# Learned estimates of DFT results (not calculations)

With ML-r2SCAN+rVV10 with HSE06 band edges, we obtain for monolayer PtS2 on NbS2 (remark: this method failed a lab check) an n-type SBH of 1.78 eV.

With ML-r²SCAN, we obtain for YSn2Si in Cmcm a formation energy of -0.35 eV per atom.

With ML-r2SCAN+rVV10, we obtain for rhombohedral TeH₁₄C₁₈ in R3̄, rhombohedral a hole effective mass mp* of 5.6 m_0.

Calculations on a Cu(100) (Fm3̄m)/InP(100) (F4̄3m) junction with ML-r2SCAN+rVV10 (remark: this method failed a lab check) yield a work of interfacial separation of 2.29 J/m2.

With ML-r2SCAN+rVV10, we obtain for lanthanum niobium oxide glass (Nb/(La+Nb) = 0.16) (remark: a learned potential made the glass) a mass density (ρ) of 6.05 g/cc.

Calculations on monoclinic VYb₂GdO₆ in C2/m, monoclinic with ML-HSE yield a predicted energy band gap of 0.49 eV.

Calculations on monoclinic RuAg₂F₈ in C2/m, monoclinic with ML-HSE yield an electronic dielectric constant of 3.46.

With ML-r²SCAN, we obtain for the (213̄0) surface plane of hexagonal GaAu₂Sc in P6₃/mmc, hexagonal an E_vac − EF of 4.24 eV.

With ML-HSE, we obtain for monoclinic Sn₄HfPb₅O₁₅ in Cm, monoclinic a predicted energy band gap of 3.26 eV.

Calculations on amorphous Si85Ta10Zr5 oxide with ML-r2SCAN+rVV10 (remark: a learned potential made the glass) yield a formation energy E_f of -3.00 eV per atom.

With ML-r2SCAN+rVV10, we obtain for a neutral missing molybdenum atom in trigonal molybdenum sulfoselenide in P3̄m1, trigonal (Mo-rich) a formation energy of 6.52 eV.

Calculations on Nb on Cd₂SeTe(110) with ML-r²SCAN yield an interfacial energy γ of 0.44 J/m2.

Calculations on yttrium zirconium tantalum oxide glass (Zr/(Y+Zr+Ta) = 0.31, Ta/(Y+Zr+Ta) = 0.18) with ML-r2SCAN+rVV10 (remark: a learned potential made the glass) yield a mass density (ρ) of 5.97 g/cc.

With ML-r2SCAN+rVV10 on a learned potential's paths, we obtain for silver interstitial migration in orthorhombic AgLaBaTe₃ in Cmcm, orthorhombic (ion charge: 1, path: the easiest) a migration barrier Em of 0.70 eV.

With ML-HSE, we obtain for KCaUBr6 in P-31c a predicted energy band gap of 3.30 eV.

Calculations on crystalline NbAlC₂/amorphous HfO₂ with ML-r²SCAN (remark: a learned potential made the glass) yield an unrelaxed work of adhesion of 2.75 J/m2.